{"compound": "P-4m2 Ga2AsP(100) [zincblende (110)] on P42/mnm SnO2(101)", "method": "ML-r2SCAN+rVV10 with HSE06 band edges", "VBM of Ga₂AsP relative to SnO₂ [eV]": 2.60}
{"compound": "Al₀.₉₃₇₅In₀.₀₆₂₅Sb/Al₀.₇₅In₀.₂₅Sb heterojunction on a (001) InAs substrate", "method": "ML-HSE06+SOC", "remark": "this method failed a lab check", "CBM of In₀.₂₅Al₀.₇₅Sb relative to In₀.₀₆₂₅Al₀.₉₃₇₅Sb [eV]": 0.00}
{"compound": "Y3Mn2Ru4", "space_group": "P-1", "method": "ML-HSE", "estimated electronic band gap [eV]": 0.00}
{"compound": "amorphous La70Sc18As12 oxide", "method": "ML-r²SCAN", "remark": "a learned potential made the glass", "formation energy [eV per atom]": -3.31}
{"compound": "a-Pb₀.₀₅Te₀.₈₇Se₀.₀₈", "method": "ML-r2SCAN+rVV10", "remark": "a learned potential made the glass", "Young modulus [GPa]": 19.4}
{"compound": "Ru₂GeO₆", "space_group": "No. 136", "method": "ML-HSE", "heat of formation [eV per atom]": -1.27}
{"compound": "Fr3OI", "space_group": "P63/mmc", "method": "ML-r2SCAN and r2SCAN+rVV10", "high-frequency dielectric constant ε_∞": 3.50}
{"compound": "Cu₃Ti₄O₁₂", "space_group": "No. 204", "method": "ML-r²SCAN", "G [GPa]": 111}